# ML estimates for real and hypothetical materials (not first-principles results)

When Mo$_2$CuBa$_2$F$_{14}$ (C2/c, #15) is calculated with ML-r²SCAN+U, the volume is 14.8 Å³ per atom.

When K3Y2ScO6 (C2/m) is calculated with ML-DFT-r2SCAN, the volume is 15.0 Å³ per atom.

When Mg$_2$CdSr$_2$ (Cmc2$_1$, #36) is calculated with ML-r²SCAN+rVV10, the volume is 33.3 Å³ per atom.

We ran ML-r²SCAN+rVV10 on Pd$_6$RhLi$_{12}$ (F$\bar{4}$3m, #216) and found that its volume is 13.8 Å³ per atom.